We used a machine-learned model to estimate what the named method would give for every value below; these are not calculations or measurements. Some random noise has been added.

The entry for a cluster of three Be and one Sn substituted next to a vacancy in Si (remark: all defects neutral) records the ML-HSE06 cumulative binding energy as 5.7 eV.
ML-HSE06 | an interstitial Cu atom immediately neighbouring substitutional F on the Si site in SiGe | binding energy (energy released when two neutral defects form a neutral pair) | 2.54 eV
The entry for a cluster of one Bi and two P substituted next to a vacancy in germanium records the ML-HSE06 total binding energy (energy released on assembling the neutral cluster from isolated neutral defects) as about 4.4 eV.
Question: For a vacancy decorated with two Sn on adjacent substitutional sites in germanium, what is the total complex binding energy (summed formation energies of the neutral constituents minus that of the neutral cluster) in ML-HSE06? Answer: 1.5 eV.
If ML-HSE06 is used for the defect in Ge (Fd-3m) made by adding a single N interstitial to a vacancy decorated with one Te on adjacent substitutional sites, the resulting attachment energy (one extra neutral interstitial joining a neutral cluster, positive if bound) is 2.8 eV.
When a vacancy decorated with two N on adjacent substitutional sites in Ge (Fd-3m) after capturing a single Co interstitial is treated with ML-HSE06, the neutral-interstitial binding energy is 2.2 eV.
With the ML-HSE06 functional, the stepwise interstitial binding energy for the defect in Ge made by adding an interstitial Mn atom to a complex of one vacancy and one Ga on adjoining lattice sites (remark: all defects neutral) works out to about 3.3 eV.
With ML-HSE06, the binding energy for a single Au interstitial adjacent to a single Sc atom replacing Ge in SiGe, ordered as zinc blende (the real alloy is random) (remark: all defects neutral) is 3.12 eV.
For the defect-defect binding energy for the Cu-on-Si substitution in the first coordination shell of a substitutional Cr atom in Si (remark: all defects neutral), the ML-HSE06 value is about 0.70 eV.
The ML-HSE06 functional places the neutral-pair binding energy for H substituting for Ge directly beside an interstitial Pd atom in SiGe (F-43m) at 3.2 eV.
The value we adopt for the ML-HSE06 interstitial trapping energy (energy before capture minus energy after, neutral charge states throughout) of a vacant site bordered by one In in substitutional positions in germanium after capturing the Pt_i defect is 3.61 eV.
For the SnZn2V cluster in Ge (Fd-3m), the total association energy (energy released when the vacancy and all dopants come together, all species neutral) at the ML-HSE06 level of theory is 2.69 eV.
The neutral-interstitial binding energy obtained with ML-HSE06 for the Ru_i defect held at a dopant-vacancy complex of composition C2V in Ge (Fd-3m) is 4.0 eV.
This section concerns the nearest-neighbour pair of the Al interstitial and Cl at an interstitial site in silicon, whose neutral complex binding energy in ML-HSE06 is 0.8 eV.
We report the ML-HSE06 trap binding energy (last interstitial only, all species neutral, positive if trapped) for the defect in Ge (Fd-3m) made by adding H at an interstitial site to the vacancy-dopant cluster Te2V as 2.08 eV.
ML-HSE06 | SiGe (F-43m) with one Sn atom in place of a host Si atom sitting right next to one Y atom in place of a host Si atom | pair binding energy (neutral charge states, negative if unbound) | about 0.3 eV
